Estimates, from a fitted model

# ML-estimated band gap [eV]; ML-estimated volume per atom V₀ [Å³]; ML-estimated electronic dielectric constant
Sm8Sb2S15 is 2.07 23 7.7
NaK10Sb3S13 is 2.74 29 3.71
hexagonal Cd0.86Zn0.14S [#186] is 2.56 24 5.1
GaS0.2Se0.8 is 2.21 24 7.2
MnBa2Sn2S6O is 2.60 26 4.74
CsSbCl6 is 3.47 31 2.96
Ca0.3TiFe0.7O3 is 1.48 10.5 6.0
InAs0.31Sb0.69 is 0.12 32 14.1
K3V3AgNbO11 is 1.78 15.4 3.78
Ho1.9Dy0.1O3 is 5.41 14.9 3.57
PReSe4 is 1.37 24 9.5
Li0.65Ag0.35InSe2 is 1.81 26 6.0
Sc1.8PbS4O0.2 is 1.62 21 8.1
SrMgGeS4 is 3.30 24 4.64
Sn0.95Ge0.05S2 is 2.23 23 6.7
RbTb9(Cd2Se9)2 is 1.90 28 6.1
Na2.29Cu0.71YS4 is 1.98 21 5.1
SrFFeO2 is 2.24 12.8 4.08
Li3GaP2 is 2.23 16.4 7.4
Rb3Li3.8Na0.2B7O14 is 6.38 12.2 2.35
K5GaPtF12 is 3.48 15.6 2.00
LiSb3PbSe6 is 0.86 26 15.3
La2Zr3CuO10 is 2.72 13.1 4.59
K2TiZn2S4 is 2.25 24 4.60